## BaThS3 (Cmcm, orthorhombic), interstitial sodium (Na_i)
an ML model of the study of a defect (r2SCAN+rVV10, against HSE06's band edges) results
remark: further charges may be stable
defect's formation energy in mid-gap, under the growth that favours it: -0.41 eV